Pt4Ta3 (Immm) / ML-DFT (r2SCAN) / αV/3 at 300 K: 7.6 ppm/K
GaAs0.875Sb0.125/GaAs0.9375P0.0625 interface (substrate: AlP(001)) / ML-HSE06 with spin–orbit coupling (remark: this method failed a lab check) / barrier height for electrons going from GaAs0.875Sb0.125 to GaAs0.9375P0.0625: 0.10 eV
crystalline VZrN2 on amorphous ZrO2 / ML-DFT (r2SCAN) (remark: a learned potential made the glass) / work of separation with slabs frozen at the interface geometry: 2.39 J/m2
interface between molybdenum(110) and hafnium germanate (001) / ML-r2SCAN+rVV10 with HSE06 band edges / Schottky barrier to the conduction band: 1.95 eV
Fm-3m platinum(111) on a Fd-3m PrMg2(100) substrate / ML-r2SCAN+rVV10 (remark: this method failed a lab check) / separation work: 4.05 J/m2
iodyl fluoride (P212121), (100) face, from the bulk band edges / ML-hybrid DFT (HSE06) / ionization energy: 8.18 eV
amorphous SiO2/HfO2 stack with an oxide layer whose cations are 75% rubidium and 25% barium / ML-DFT (r2SCAN) (remark: a learned potential made the glass; this method failed a lab check; the HfO2 is largely crystalline) / threshold voltage shift: -2.050 V
Ge4La2Ni3Sn (P-4m2), paired La-on-Ni and Ni-on-La antisites, charge: 0 / ML-DFT (r2SCAN) / antisite pair formation energy (nearby sites): 4.04 eV
B5O3N3 (Ama2), interstitial N / ML-DD-RSH-CAM (remark: further charges may be stable) / acceptor ionization energy (−1/0): 4.04 eV
TaPt3/aluminum nitride (0001) Schottky junction / ML-r2SCAN with HSE06 band edges (remark: this method failed a lab check) / Schottky barrier to the conduction band: 3.05 eV
amorphous Zr0.7Al0.3O1.35N0.34–indium phosphide interface / ML-r2SCAN with hybrid band edges (remark: a learned potential made the glass; this method failed a lab check) / conduction band offset (Zr0.7Al0.3O1.35N0.34 minus InP): 1.90 eV
Cr4GeMgO8 (I-4m2) / ML-r2SCAN+U / shear modulus μ: 69 GPa
HgCd2ZnO4 (Pc), (032) surface / ML-DFT (r2SCAN) / DFT-r2SCAN adsorption energy of atomic hydrogen: -0.91 eV
a-(SiO2)0.515(SrO)0.351(TiO2)0.103(Al2O3)0.031 / ML-DFT (r2SCAN) (remark: a learned potential made the glass) / estimated bandgap with tail states: 3.47 eV
TaNb9Tc3Ge6Mo6 (R-3) / ML-DFT (r2SCAN) / estimated band gap: 0.00 eV
Al2AsGeNa (P3m1), (11-20) face / ML-r2SCAN+rVV10 / ionization energy: 4.26 eV